Estimates for ideal, clean interfaces

Calculations on monoclinic CoGe(100)/trigonal Er2O2Se(0001) with ML-estimated r2SCAN+rVV10 (remark: this method failed a lab check: work of separation) yield a separation work of 1.2 J/m2.
With ML-estimated r2SCAN+rVV10, we obtain for β′-TaRu(101)/NaCl-type ErAs(100) a separation work of 2.5 J/m2.
Calculations on the interface between Fe(110) and TiAl-terminated antiperovskite-structured Ti3AlC(111) with ML-estimated r2SCAN+rVV10 (remark: this method has passed no lab check, and failed one on pairs that react) yield an ideal work of separation (W_sep) of 4.8 J/m2.
With ML-estimated r2SCAN+rVV10, we obtain for CaFe2O4-type SrIn2O4(001)/tetragonal Bi2O2Se(101) a separation work of 0.8 J/m2.
With ML-estimated r2SCAN+rVV10, we obtain for I4/mmm Pt2Si(101) on Fm-3m VN(100) a separation work of 1.7 J/m2.
Calculations on orthorhombic Ir3Si4(100)/tetragonal Hf3Te2(001) with ML-estimated r2SCAN+rVV10 yield a separation work of 0.9 J/m2.
Calculations on Fm-3m Ag(110) on Pm-3m LaZn(110) with ML-estimated r2SCAN+rVV10 yield a separation work of 2.1 J/m2.
Calculations on hexagonal MoTe2(0001)/cubic Li3Sb(111) with ML-estimated r2SCAN+rVV10 yield a separation work of 0.4 J/m2.
With ML-estimated r2SCAN+rVV10, we obtain for β-SiB3(110)/orthorhombic LaScO3(001) a separation work of 2.2 J/m2.
Calculations on cubic TaC(100)/cubic MgSe(100) with ML-estimated r2SCAN+rVV10 (remark: this method failed a lab check: work of separation) yield a separation work of 0.6 J/m2.
Calculations on the interface between Al(111) and Ti-terminated 312 MAX-structured Ti3SiC2(0001) with ML-estimated r2SCAN+rVV10 (remark: this method has passed no lab check, and failed one on pairs that react) yield an ideal work of separation (W_sep) of 3.7 J/m2.
With ML-estimated r2SCAN+rVV10, we obtain for tetragonal TiH2(101)/antifluorite Rh2P(100) a separation work of 4.3 J/m2.
With ML-estimated r2SCAN+rVV10, we obtain for cubic TiN(100)/hexagonal Tb(10-11) a separation work of 2.2 J/m2.
With ML-estimated r2SCAN+rVV10, we obtain for monoclinic CuAl(10-1)/α-Al(111) a separation work of 2.1 J/m2.
Calculations on D03 LaMg3(100)/tetragonal WO3(001) with ML-estimated r2SCAN+rVV10 (remark: this method failed a lab check: work of separation) yield a separation work of 3.3 J/m2.
With ML-estimated r2SCAN+rVV10, we obtain for hexagonal Nb3Se4(10-10)/cubic CsH(100) (remark: this method failed a lab check: work of separation) a separation work of 1 J/m2.
With ML-estimated r2SCAN+rVV10, we obtain for P6/mmm BaAg5(0001) on P42/nmc HfO2(100) (remark: this method failed a lab check: work of separation) a separation work of 1.3 J/m2.
Calculations on α-Th(111)/orthorhombic BaCO3(001) with ML-estimated r2SCAN+rVV10 (remark: this method failed a lab check: work of separation) yield a separation work of 0.8 J/m2.
With ML-estimated r2SCAN+rVV10, we obtain for orthorhombic Mo2C(010)/trigonal MgCl2(0001) (remark: this method failed a lab check: work of separation) a separation work of 0.4 J/m2.
With ML-estimated r2SCAN+rVV10, we obtain for hexagonal Co(10-11)/tetragonal TiSb2(112) a separation work of 3 J/m2.
Calculations on Fm-3m SnF3(100) on Fm-3m NaCl(100) with ML-estimated r2SCAN+rVV10 yield a separation work of 0.3 J/m2.
With ML-estimated r2SCAN+rVV10, we obtain for orthorhombic Ba2PdF6(100)/B1 NaI(100) a separation work of 0.6 J/m2.
Calculations on Im-3m Nb(111) on Fd-3m LuRh2(111) with ML-estimated r2SCAN+rVV10 yield a separation work of 4.6 J/m2.
With ML-estimated r2SCAN+rVV10, we obtain for rutile RuO2(100)/hexagonal MnBi(10-10) a separation work of 2.1 J/m2.
With ML-estimated r2SCAN+rVV10, we obtain for cubic ScSb(100)/tetragonal CaO2(001) (remark: this method failed a lab check: work of separation) a separation work of 1.5 J/m2.
With ML-estimated r2SCAN+rVV10, we obtain for cubic LaRh2(110)/trigonal Ta2C(01-11) a separation work of 3.8 J/m2.
Calculations on hexagonal WC(11-20)/rhombohedral RbLaSe2(0001) with ML-estimated r2SCAN+rVV10 (remark: this method failed a lab check: work of separation) yield a separation work of 0.3 J/m2.
Calculations on MAX-phase Zr2InN(0001)/trigonal SrMg2Sb2(0001) with ML-estimated r2SCAN+rVV10 (remark: this method failed a lab check: work of separation) yield a separation work of 1.7 J/m2.
Calculations on rhombohedral HgIn(11-20)/cubic GaAs(100) with ML-estimated r2SCAN+rVV10 (remark: this method failed a lab check: work of separation) yield a separation work of 1.3 J/m2.
With ML-estimated r2SCAN+rVV10, we obtain for chalcopyrite CuAlTe2(110)/cubic Cs2PtCl6(100) a separation work of 0.1 J/m2.
With ML-estimated r2SCAN+rVV10, we obtain for tetragonal HfH2(112)/cubic Ca(111) a separation work of 1.6 J/m2.
With ML-estimated r2SCAN+rVV10, we obtain for P63/mcm Ta5N6(0001) on Fm-3m KCl(100) (remark: this method failed a lab check: work of separation) a separation work of 0.9 J/m2.